These calculated values have been blurred a little, so none is exact.

The predicted (+1/0) defect level above the top of the valence band for Ba on Hf's site next to Ba on Hf's site in monoclinic HfO2 (P21/c) (remark: a lower state of Ba_Hf–Ba_Hf(+1) may be missing), using approximate HSE, is 0.97 eV.
In this work, the E_bind for Fermi level in the middle of the gap (> 0 is attractive) for a C–vacancy defect pair (C_N–v_B) in h-BN (remark: C_N–v_B can rearrange into a lower defect; v_B can rearrange into a lower defect) at the approximate HSE level is about 1.06 eV.
Entry for InP0.5625As0.4375/GaSb0.6875P0.3125, pseudomorphic on InP(001): approximate HSE06 with spin–orbit coupling conduction band lineup (GaP0.3125Sb0.6875 measured from InAs0.4375P0.5625) = 0.5 eV.
The approximate HSE06 with spin–orbit coupling result for the conduction band lineup (Al0.8125Ga0.1875As0.6875Sb0.3125 measured from In0.375Ga0.625As0.5625Sb0.4375) of In0.375Ga0.625As0.5625Sb0.4375/Al0.8125Ga0.1875As0.6875Sb0.3125, pseudomorphic on InP(001) is 0.52 eV.
The approximate r2SCAN+rVV10 with HSE06 band edges functional places the valence band lineup (MgAl2S4 measured from SnSe2) for monolayer SnSe2 stacked on monolayer MgAl2S4 (remark: this method failed a lab check: barrier for holes) at about 0.66 eV.
Approximate r²SCAN | a N–Re defect pair (N_Se–Re_W) in 2H-WSe2 (remark: at or just beyond a band edge in HSE06) | (0/-1) defect level above the top of the valence band | 1.27 eV
Result for a N-vacancy complex (N_Si–v_Si) in diamond cubic Si (Fd-3m), approximate HSE level, E_bind for neutral pair from neutral constituents (> 0 is attractive): 1.87 eV.
Here the E_seg,min for the In impurity in Mo at T = 750 K is given by approximate r²SCAN as -1.01 eV.
Method: approximate r²SCAN; property: ΔG_seg at grain boundaries; structure: F in Ta at 750 K; value: about -1.24 eV.
Density functional theory with approximate r²SCAN puts the minimum computed energy of the pair at 3.85 Å relative to the pair at its shortest separation (total charge +1) for a Ga–Hf defect pair (Ga_Al–Hf_Al) in sapphire (Al2O3) at about -0.04 eV.
With the approximate r2SCAN+rVV10 with HSE06 band edges functional, the conduction band lineup (ZrO2 measured from AlGaAs2) for ZrO2(110) [Fm-3m] on AlGaAs2(100) [P-4m2] [zincblende (110)] works out to 0.10 eV.
Density functional theory with approximate HSE puts the E_bind for Ca_Ga′ + Ga_i• → (Ca_Ga-Ga_i)× (> 0 is attractive) for Ca on Ga's site next to interstitial Ga in beta-Ga2O3 (C2/m) at 0.67 eV.
Note on a Mg–Mg defect pair (Mg_Ti–Mg_Ti) in anatase TiO2 (remark: the host may rearrange around Mg_Ti–Mg_Ti(-1)): E_bind for Mg_Ti′ + Mg_Ti× → (Mg_Ti-Mg_Ti)′ (> 0 is attractive) with approximate HSE is 0.82 eV.
According to approximate HSE, the E_bind for neutral pair from neutral constituents (> 0 is attractive) for a Ge–F defect pair (Ge_Si–F_i) in quartz (SiO2) (P3221) (remark: Ge_Si–F_i can rearrange into a lower defect; F_i can rearrange into a lower defect) equals about -0.15 eV.
